Surrogate-model predictions

| Compound | Functional | Remark | Work of separation [J/m²] |
|---|---|---|---|
| BAs(110) (F-43m) with a MgI2(0001) (P-3m1) overlayer | ML-r2SCAN+rVV10 | - | 0.2 |
| Cu(111) deposited on WO3(−101) | ML-r2SCAN+rVV10 | this method failed a lab check: a work of adhesion's change between two substrates | 0.8 |
| TaRu(110) (P4/mmm) with a Ti2O3(0001) (R-3c) overlayer | ML-r2SCAN+rVV10 | - | 2.8 |
| InSb(111)B (F-43m) with a ZrMo2(111) (Fd-3m) overlayer | ML-r2SCAN+rVV10 | this method failed a lab check: work of separation | 3.3 |
| LuN(100) (Fm-3m) with a HfO2(111) (P21/c) overlayer | ML-r2SCAN+rVV10 | - | 1.1 |
| CuI(11-20) (P63mc) with a GeAsSe(001) (Pnna) overlayer | ML-r2SCAN+rVV10 | - | 0.2 |
| I4/mmm MoSi2(001) on Fm-3m CoSi2(110) | ML-r2SCAN+rVV10 | - | 3 |
| RbLuO2(10-14) (R-3m) with a TiTe2(0001) (P-3m1) overlayer | ML-r2SCAN+rVV10 | this method failed a lab check: work of separation | 0.5 |
| Rh(110) (Fm-3m) with a Co2FeAl(110) (Fm-3m) overlayer | ML-r2SCAN+rVV10 | - | 4.3 |
| TaSi2(10-10) (P6422) with a Nb5B6(010) (Cmmm) overlayer | ML-r2SCAN+rVV10 | - | 4.4 |
| ZnIn2Se4(100) (I-4) with a Sr3As4(110) (Fdd2) overlayer | ML-r2SCAN+rVV10 | - | 0.9 |
| NdSb(100) (Fm-3m) with a Pd2Si(0001) (P-62m) overlayer | ML-r2SCAN+rVV10 | - | 1.8 |
| VB2(10-12) (P6/mmm) with a ZrH2(101) (I4/mmm) overlayer | ML-r2SCAN+rVV10 | - | 3.4 |
| IrAs3(100) (Im-3) with a TiAl3(001) (I4/mmm) overlayer | ML-r2SCAN+rVV10 | this method failed a lab check: work of separation | 2.5 |
| C(111) (Fd-3m) with a Bi2GeTe4(0001) (R-3m) overlayer | ML-r2SCAN+rVV10 | - | 1 |
| ScN(100) (Fm-3m) with a Ru(0001) (P63/mmc) overlayer | ML-r2SCAN+rVV10 | this method failed a lab check: work of separation | 2.2 |
| I4/mmm Ca4As2O(101) on P42/mnm MgF2(101) | ML-r2SCAN+rVV10 | - | 1 |
| MnAl(001) (P4/mmm) with a Nb3Pt(100) (Pm-3n) overlayer | ML-r2SCAN+rVV10 | - | 4.4 |
| As2Se3(010) (P21/c) with a CdSnAs2(110) (I-42d) overlayer | ML-r2SCAN+rVV10 | - | 0.4 |
| Co(100) (Fm-3m) with a Ti2Se(100) (Pnnm) overlayer | ML-r2SCAN+rVV10 | - | 4.1 |
| K(110) deposited on MoB2(10−14) | ML-r2SCAN+rVV10 | this method has passed no lab check, and failed one on pairs that react | 1.3 |
| BN(0001) (P63/mmc) with a CdS(110) (F-43m) overlayer | ML-r2SCAN+rVV10 | - | 0.2 |
| Mo2B(001) (I4/mcm) with a VNi3(001) (I4/mmm) overlayer | ML-r2SCAN+rVV10 | - | 6 |
| CdS(11-20) (P63mc) with a ZrRu(110) (Pm-3m) overlayer | ML-r2SCAN+rVV10 | this method failed a lab check: work of separation | 2.3 |
| GaP(100) (F-43m) with a TmOI(001) (P4/nmm) overlayer | ML-r2SCAN+rVV10 | - | 0.4 |
| Si3N4(10-10) (P63/m) with a ZrTe(10-10) (P-6m2) overlayer | ML-r2SCAN+rVV10 | this method failed a lab check: work of separation | 0.6 |
| ZrPtGe(001) (Pnma) with a ZrN(100) (Fm-3m) overlayer | ML-r2SCAN+rVV10 | - | 2.5 |
| CdZnTe2(112) (P-4m2) [zincblende (110)] with a Cu(110) (Fm-3m) overlayer | ML-r2SCAN+rVV10 | this method failed a lab check: work of separation | 1.5 |
| La(111) deposited on Ta2B(101) | ML-r2SCAN+rVV10 | this method has passed no lab check, and failed one on pairs that react | 3.1 |
| Ni(100) (Fm-3m) with a LiTl(100) (Pm-3m) overlayer | ML-r2SCAN+rVV10 | - | 2.7 |
| Pm-3m CuAu3(100) on P21/m ZrTe3(001) | ML-r2SCAN+rVV10 | - | 1.2 |
| Ti(0001) on Ta2O5(111) (B-type pentoxide structure) | ML-r2SCAN+rVV10 | this method failed a lab check: a work of adhesion's change between two substrates | 3.2 |